ML estimates for materials that may not exist (not simulated directly).

Ag3(AsF6)F6 [Im-3m] by ML-r2SCAN (remark: probably metallic, and in good metals electrons carry most of the heat) => minimum lattice thermal conductivity κ_min 0.662 W/m·K
CaAu2F8 [#97] by ML-r2SCAN => elastic stiffness C66 22.4 GPa
Y3Cu2Ni [#123] by ML-r2SCAN => elastic stiffness C12 57 GPa
La2Mg3Sc2 [#157] by ML-r2SCAN => lowest plasmon energy 11.1 eV